| Formula | Symmetry | Case | Theory | Remark | Result |
|---|---|---|---|---|---|
| (110)-oriented K₂Se₂O₇ surface | C2/m, no. 12 | - | ML-PBEsol | - | ionization energy 6.89 eV |
| PdTe(101̄1)/BaO(100) interface | - | - | ML-r2SCAN+rVV10 with HSE06 band edges | this method failed a lab check | electron barrier 1.78 eV |
| Zn₄Rh₃Ru | Im3̄m, no. 229 | - | ML-r2SCAN | - | shear modulus 84 GPa |
| Pt₂Mg₅Ca | Immm, no. 71 | - | ML-r2SCAN | - | plasma frequency 5.35 eV |
| Rh₄Co₃Ge | I4/mmm, no. 139 | - | ML-PBEsol | - | phonon-limited resistivity at 300 K 15.9 μΩ cm |
| Co2CdZnO4BrI | Pm | - | ML-r2SCAN+rVV10 | - | shear modulus 19.0 GPa |
| Y₂Cu₆Ge₂Rh | Cm, no. 8 | - | ML-r2SCAN | - | plasma frequency 3.61 eV |
| Zn₀.₈₁₂₅Cd₀.₁₈₇₅S₀.₄₃₇₅Se₀.₅₆₂₅/CdMgS (Cd fraction 0.6875) heterojunction grown on GaAs(001) | - | - | ML-HSE06 + spin-orbit coupling | this method failed a lab check | electron barrier from the first layer into the second -0.32 eV |
| Ga₂Mn₃Mg₃Se₉ | P6̄m2, no. 187 | - | ML-GW (G0W0 from HSE06) | - | predicted band gap 1.43 eV |
| Cu2PbGe3S8 | R-3m | - | ML-r2SCAN | without LO-TO splitting | top optical phonon 356 cm-1 |
| CuY₂RbSe₄ | Cmcm, no. 63 | at T = 300 K | ML-r2SCAN | - | isotopically pure lattice thermal conductivity 2.35 W/(m K) |
| LiPt2O5 | Cmcm | - | ML-r2SCAN | without LO-TO splitting | top optical phonon 714 cm-1 |
| CoTi₃Mg₄O₁₁ | P6₃mc, no. 186 | - | ML-r2SCAN, quasi-harmonic to first order | - | mean linear thermal expansion at 300 K by r2SCAN 7.7 10⁻⁶/K |
| SnCo₂La₆ | C2/m, no. 12 | - | ML-r2SCAN | - | bulk modulus 37.8 GPa |
| S-Te-Bi-P glass (39 at.% Te, 13 at.% Bi and 8 at.% P, balance S) | - | - | ML-r2SCAN+rVV10 | a learned potential made the glass | density 4.58 g/cm³ |
| bilayer of Sr(OH)₂ | - | - | ML-r2SCAN+rVV10 | this method failed a lab check | work of separation 0.477 J/m² |
| (011̄2)-oriented MoMn₃O₆ surface | R3̄, no. 148 | from the bulk band edges | ML-HSE06 | - | ionization energy 5.17 eV |
| (102̄)-oriented InZnB₂SiN₅ surface | P2₁, no. 4 | - | ML-r2SCAN | - | ionization energy 5.34 eV |
| MgP3O6 | P1 | - | ML-r2SCAN+U | - | mean electron mass 2.43 m_e |
| Ge₄B₆Se₁₂S | P1, no. 1 | - | ML-HSE06 | - | predicted band gap 2.16 eV |
| MnZrGe | P4/nmm, no. 129 | - | ML-r2SCAN | - | energy of formation -0.68 eV/atom |
| Pt3Pd on amorphous SiO2 | - | - | ML-r2SCAN | a learned potential made the glass; this method failed a lab check | effective work function 5.02 eV |
| (202̄1)-oriented vanadium nitride surface | P6̄m2, no. 187 | - | ML-PBEsol | - | surface energy 3.61 J/m2 |
| (211)-oriented Ni₂TiSc₂ surface | P4/mbm, no. 127 | - | ML-r2SCAN | - | adsorption energy of F by r2SCAN -3.02 eV |